Estimates for ideal, clean interfaces

Compound, Method, Remark, Work of separation [J/m²]
L12 VRh₃(111) on a cubic Si(100) substrate, ML-estimated r²SCAN+rVV10, this method failed a lab check: work of separation, 3.6
cubic BeS(100) on a cubic PbF₂(111) substrate, ML-estimated r²SCAN+rVV10, -, 1.2
cubic FeNi₃(100) on a tetragonal MnGa(001) substrate, ML-estimated r²SCAN+rVV10, -, 4.8
Sr(001)/rock salt-structured NaF(001), ML-estimated r²SCAN+rVV10, this method failed a lab check: a work of adhesion's change between two substrates, 0.3
tetragonal Ta₃B₂(110) on a matlockite-type BaHCl(101) substrate, ML-estimated r²SCAN+rVV10, this method failed a lab check: work of separation, 1.5
orthorhombic CaAg(010) on a rhombohedral LiPb(10-11) substrate, ML-estimated r²SCAN+rVV10, -, 1.2
I4/mmm TiGa3(101) on Fm-3m SrF2(110), ML-estimated r²SCAN+rVV10, this method failed a lab check: work of separation, 0.4
trigonal Ti₂O(0001) on a trigonal MgBr₂(0001) substrate, ML-estimated r²SCAN+rVV10, this method failed a lab check: work of separation, 0.4
Mg(0001)/TiSi₂(001) (C54 type), ML-estimated r²SCAN+rVV10, "this method has passed no lab check, and failed one on pairs that react", 1.7
Fe2P-type Pd₂Si(0001) on a hexagonal AuSn(10-10) substrate, ML-estimated r²SCAN+rVV10, -, 2
Y(0001)/zircon-structured YVO₄(110), ML-estimated r²SCAN+rVV10, this method failed a lab check: a work of adhesion's change between two substrates, 2.2
tetragonal Hf₃Si₂(111) on a rhombohedral KLuS₂(10-11) substrate, ML-estimated r²SCAN+rVV10, this method failed a lab check: work of separation, 1.1
tetragonal InBi(001) on a hexagonal TiSe(10-10) substrate, ML-estimated r²SCAN+rVV10, -, 0.5
hexagonal NaO(10-10) on a tetragonal Ba₃SiO₅(001) substrate, ML-estimated r²SCAN+rVV10, -, 0.9
Fm-3m Pt(111) on Cmcm ZrSi(010), ML-estimated r²SCAN+rVV10, -, 4.5
rhombohedral Sr₂NI(0001) on a tetragonal SnF₄(001) substrate, ML-estimated r²SCAN+rVV10, -, 0.2
Nb(110)/wolframite-structured InTaO₄(−111), ML-estimated r²SCAN+rVV10, this method failed a lab check: a work of adhesion's change between two substrates, 2.6
tetragonal Ca₂ZnN₂(001) on a tetragonal Cu₂ZnGeS₄(001) substrate, ML-estimated r²SCAN+rVV10, -, 1.3
cubic KCl(100) on a rhombohedral AgScO₂(01-12) substrate, ML-estimated r²SCAN+rVV10, -, 0.4
cubic HfRu(110) on an orthorhombic Zr₃AlN(021) substrate, ML-estimated r²SCAN+rVV10, -, 3.9
orthorhombic PtSi(100) on a body-centered cubic Nb(110) substrate, ML-estimated r²SCAN+rVV10, -, 4
C49 ZrSi₂(001) on a tetragonal Mo₃B₂(100) substrate, ML-estimated r²SCAN+rVV10, -, 4.4
orthorhombic LaLuO₃(100) on an orthorhombic Ag₂SeO₄(011) substrate, ML-estimated r²SCAN+rVV10, -, 1.4
R3m NiS(11-20) on Fm-3m Pd(110), ML-estimated r²SCAN+rVV10, -, 2.3
cubic ZnTe(110) on an orthorhombic P₂O₅(100) substrate, ML-estimated r²SCAN+rVV10, -, 0.1
Pnma Nb2C(201) on Fd-3m Si(110), ML-estimated r²SCAN+rVV10, this method failed a lab check: work of separation, 3.6
P63/mmc Tb(0001) on P63/mmc K3Bi(10-10), ML-estimated r²SCAN+rVV10, this method failed a lab check: work of separation, 0.7
rhombohedral LaAlO₃(11-20) on a post-perovskite CaPtO₃(110) substrate, ML-estimated r²SCAN+rVV10, -, 3.8
Pm-3m TmAu(110) on R-3c AlF3(11-20), ML-estimated r²SCAN+rVV10, this method failed a lab check: work of separation, 1.3
orthorhombic NiGe(101) on a cubic TlBr(110) substrate, ML-estimated r²SCAN+rVV10, this method failed a lab check: work of separation, 0.9
tetragonal Hf₂Si(101) on a tetragonal TaMoN(001) substrate, ML-estimated r²SCAN+rVV10, -, 2.1
tetragonal Ba₂ZrO₄(001) on an orthorhombic KAuO₂(010) substrate, ML-estimated r²SCAN+rVV10, -, 0.3